Estimates for ideal, clean interfaces

Compound & Theory & Remark & Work of separation W$_{sep}$ [J m-2] \\
\hline
InSiTe$_3$(0001) grown on cubic GaN(111)A & ML-predicted r²SCAN+rVV10 & - & 1.27 \\
Fm-3m AcH2(111) on Pm-3m HfRu(110) & ML-predicted r²SCAN+rVV10 & - & 2.2 \\
Fe(110) on top of CrB-type VB(111) & ML-predicted r²SCAN+rVV10 & this method has passed no lab check, and failed one on pairs that react & 5.09 \\
Fd-3m Co3O4(100) on I41/amd BaCu2O2(001) & ML-predicted r²SCAN+rVV10 & - & 2.86 \\
NiSi(111) grown on Mo$_3$B$_2$(100) & ML-predicted r²SCAN+rVV10 & - & 5.22 \\
K(110) on top of X1 oxyorthosilicate-type La$_2$SiO$_5$(100) & ML-predicted r²SCAN+rVV10 & this method failed a lab check: a work of adhesion's change between two substrates & 0.56 \\
R-3m SrSn2As2(0001) on Fm-3m Ir(100) & ML-predicted r²SCAN+rVV10 & - & 2.46 \\
In(101) on top of V-terminated 211 MAX-type V$_2$AlC(0001) & ML-predicted r²SCAN+rVV10 & this method has passed no lab check, and failed one on pairs that react & 3.12 \\
Sr(111) on top of CuAl2-type Ta$_2$Si(112) & ML-predicted r²SCAN+rVV10 & this method has passed no lab check, and failed one on pairs that react & 1.91 \\
Pbcn FeAl3Si2(100) on Pna21 BeSiN2(100) & ML-predicted r²SCAN+rVV10 & this method failed a lab check: work of separation & 2.63 \\
RuAl(110) on top of SiO$_2$(001) (α-cristobalite type) & ML-predicted r²SCAN+rVV10 & this method failed a lab check: a work of adhesion's change between two substrates & 1.9 \\
Ru$_2$B$_3$(10$\bar{1}$1) grown on TbTe(100) & ML-predicted r²SCAN+rVV10 & - & 2.25 \\
Pm-3n Nb3Au(100) on Fm-3m SrO(100) & ML-predicted r²SCAN+rVV10 & this method failed a lab check: work of separation & 1.9 \\
NdZn(111) grown on Sn(101) & ML-predicted r²SCAN+rVV10 & - & 2.1 \\
TbHg(111) grown on CaGe$_2$O$_5$(010) & ML-predicted r²SCAN+rVV10 & this method failed a lab check: work of separation & 2.45 \\
RuO$_2$(101) grown on CoGe$_2$(110) & ML-predicted r²SCAN+rVV10 & - & 2.37 \\
NbGe$_2$(10$\bar{1}$0) grown on LaOF(101) & ML-predicted r²SCAN+rVV10 & this method failed a lab check: work of separation & 0.83 \\
Ta$_3$B$_2$(100) grown on HfSiO$_4$(100) & ML-predicted r²SCAN+rVV10 & this method failed a lab check: work of separation & 1.95 \\
ZrGe$_2$(010) grown on SrUO$_4$(01$\bar{1}$2) & ML-predicted r²SCAN+rVV10 & this method failed a lab check: work of separation & 2.23 \\
HfRu(100) grown on LaScO$_3$(001) & ML-predicted r²SCAN+rVV10 & this method failed a lab check: work of separation & 2.59 \\
Ni$_2$Si(001) grown on RbBr(100) & ML-predicted r²SCAN+rVV10 & this method failed a lab check: work of separation & 0.63 \\
Cd(0001) on top of Mg-terminated aluminium diboride-type MgB$_2$(0001) & ML-predicted r²SCAN+rVV10 & this method has passed no lab check, and failed one on pairs that react & 1.47 \\
Li$_2$O(111) grown on NbBO$_4$(100) & ML-predicted r²SCAN+rVV10 & - & 1.35 \\
HfN(100) grown on BaMg$_2$P$_2$(0001) & ML-predicted r²SCAN+rVV10 & this method failed a lab check: work of separation & 1.02 \\